Machine-learning estimates for materials that may not exist.

[ML-r2SCAN] HfMo15Pb4 in P4/mmm: electron-phonon resistivity at 300 K = 50 uOhm cm
[ML-r2SCAN] Ga₄Ge₇Sr₃ in Immm, no. 71: electron-phonon resistivity at 300 K = 57 uOhm cm